Neural-network predictions for possibly hypothetical materials

With ML-r²SCAN, we obtain for ScCuAgGa in F-43m an enthalpy of formation of -0.31 eV per atom.